Estimates, from a fitted model

For each compound: ML-estimated heat of formation [eV/atom]; ML-estimated room-temperature thermal conductivity [W m⁻¹ K⁻¹]; ML-estimated bulk modulus K [gigapascals]
MoCu2ZnY4O12 | -2.73, 2.13, 140
Gd0.4Lu0.6NiO2.968 | -2.49, 3.19, 180
MgO2Na2 | -2.12, 7.6, 75
Ga3Ce | -0.59, 15.5, 80
Al3Ir | -0.70, 10.0, 150
Zn0.94Bi0.06O | -1.72, 9.0, 140
I2O7 | -0.14, 5.6, 28
Mn3Ba2O8 | -2.44, 2.84, 110
Pd2Ca5O9 | -2.34, 3.56, 130
SrZn(CO3)2 | -2.11, 2.28, 90
Cu6Al23Y4 | -0.37, 41.2, 90
Eu2I2O3Si | -2.76, 1.95, 44
MnNi2Se4 | -0.44, 4.77, 66
ZrLi8S6 | -1.59, 2.45, 44
AuO | -0.02, 8.0, 80
As4O7 | -1.37, 2.53, 21